Estimates for ideal, clean interfaces

When the NiAl(110)/MoB2(01-12) interface is calculated with ML-predicted r2SCAN+rVV10, the work of separation W_sep is 3.19 J/m2.

We ran ML-predicted r2SCAN+rVV10 on I4/mmm HfH2(101) on P63/mmc Hf(10-11) and found that its work of separation W_sep is 3.12 J/m2.

When Pm-3m Ti3AlC(100) on P6222 NbGe2(10-10) is calculated with ML-predicted r2SCAN+rVV10, the work of separation W_sep is 3.09 J/m2.

When Im-3m Cs(110) on Fd-3m MgRh2O4(110) is calculated with ML-predicted r2SCAN+rVV10 (remark: this method failed a lab check: work of separation), the work of separation W_sep is 1.8 J/m2.

When the Mo(110)/delafossite-structured PtCoO2(01−12) interface is calculated with ML-predicted r2SCAN+rVV10 (remark: this method has passed no lab check, and failed one on pairs that react), the work of separation W_sep is 3.93 J/m2.

When the NdCd(110)/Be(0001) interface is calculated with ML-predicted r2SCAN+rVV10, the work of separation W_sep is 2.24 J/m2.

We ran ML-predicted r2SCAN+rVV10 on the Ti2AlN(0001)/Zn2V2O7(111) interface (remark: this method failed a lab check: work of separation) and found that its work of separation W_sep is 5.07 J/m2.

We ran ML-predicted r2SCAN+rVV10 on the Ti3AlN(100)/LaSe(100) interface and found that its work of separation W_sep is 1.99 J/m2.

When the BAs(110)/LaOF(100) interface is calculated with ML-predicted r2SCAN+rVV10, the work of separation W_sep is 0.52 J/m2.

We ran ML-predicted r2SCAN+rVV10 on Fm-3m PtIn2(110) on Immm Nb3B4(001) and found that its work of separation W_sep is 3.01 J/m2.

When Cmcm ZrSi2(010) on I-42d CuAlTe2(001) is calculated with ML-predicted r2SCAN+rVV10 (remark: this method failed a lab check: work of separation), the work of separation W_sep is 1.56 J/m2.

We ran ML-predicted r2SCAN+rVV10 on the Bi(0001)/KMgH3(110) interface (remark: this method failed a lab check: work of separation) and found that its work of separation W_sep is 0.28 J/m2.

When the Rh(001)/Ti-ended orthorhombic perovskite-structured CaTiO3(010) interface is calculated with ML-predicted r2SCAN+rVV10 (remark: this method failed a lab check: a work of adhesion's change between two substrates), the work of separation W_sep is 1.92 J/m2.

When P63/mmc Lu(10-11) on Fm-3m Pt(110) is calculated with ML-predicted r2SCAN+rVV10, the work of separation W_sep is 5.95 J/m2.

When the Mg2Sn(110)/RbSmSe2(10-14) interface is calculated with ML-predicted r2SCAN+rVV10, the work of separation W_sep is 0.68 J/m2.

We ran ML-predicted r2SCAN+rVV10 on Pnnm NiSb2(010) on Fm-3m Li2S(111) (remark: this method failed a lab check: work of separation) and found that its work of separation W_sep is 0.33 J/m2.